Approximate values from a learned model for known or invented materials:

We ran ML-HSE06 on a learned potential's paths on Cu_{i} migration in CaCu2S2 (I4_1/amd) (ion charge: 1, path: the easiest) and found that its activation barrier for hopping is 0.1 eV.
We ran ML-r2SCAN on a learned potential's paths on migration of the O vacancy in SiO2 (P4_2/mnm) (ion charge: -2, path: the easiest) and found that its activation barrier for hopping is 2.2 eV.